formula & space group & method & compressional wave velocity [km/s] \\
\hline
KSbO3 & Pnma & ML-DFT (r2SCAN) & 6.1 \\